{"compound": "tetragonal dizinc titanate", "method": "ML-r2SCAN", "total infrared intensity [km/mol]": 6928}
{"compound": "Ta3Sb(PO4)6", "space_group": "R3", "method": "ML-r2SCAN", "total infrared intensity [km/mol]": 46573}
{"compound": "BaSrZn2O4", "space_group": "Pna2_1", "method": "ML-r2SCAN", "total infrared intensity [km/mol]": 4324}
{"compound": "Zn2CdO2(SeO4)", "space_group": "P-1", "method": "ML-r2SCAN", "total infrared intensity [km/mol]": 4467}
{"compound": "Bi2(TeO4)3", "space_group": "C2/c", "method": "ML-r2SCAN", "total infrared intensity [km/mol]": 15521}
{"compound": "Sr4Th3GeO12", "space_group": "I-4", "method": "ML-r2SCAN", "total infrared intensity [km/mol]": 17126}
{"compound": "LaInCO4", "space_group": "P2_1", "method": "ML-r2SCAN+rVV10 and r2SCAN", "total infrared intensity [km/mol]": 6188}
{"compound": "uranium difluoride dioxide (UO2F2)", "space_group": "Pnma", "method": "ML-r2SCAN", "total infrared intensity [km/mol]": 2435}
{"compound": "BaP2N4", "space_group": "Cc", "method": "ML-r2SCAN", "total infrared intensity [km/mol]": 9190}
{"compound": "KLiPbS2", "space_group": "C2/m", "method": "ML-r2SCAN+rVV10 and r2SCAN", "total infrared intensity [km/mol]": 1648}
{"compound": "K2Ba2AsAu3", "space_group": "C2/c", "method": "ML-r2SCAN+rVV10 and r2SCAN", "total infrared intensity [km/mol]": 1056}
{"compound": "Rb3NaP2O7", "space_group": "C222_1", "method": "ML-r2SCAN", "total infrared intensity [km/mol]": 5790}
{"compound": "GeMoO5", "space_group": "P-1", "method": "ML-r2SCAN", "total infrared intensity [km/mol]": 8668}
{"compound": "ZnZrN2", "space_group": "Pnma", "method": "ML-r2SCAN", "total infrared intensity [km/mol]": 6616}
{"compound": "LiKV2O4F4", "space_group": "P2/c", "method": "ML-r2SCAN", "total infrared intensity [km/mol]": 7786}
{"compound": "CaMgNiF6", "space_group": "P-31c", "method": "ML-r2SCAN+U and HSE06", "total infrared intensity [km/mol]": 2243}